At the ML-DFT-r2SCAN level, ScTi2Nb (P4/mmm, No. 123) shows an interband ε2 (0.5 eV) of 67.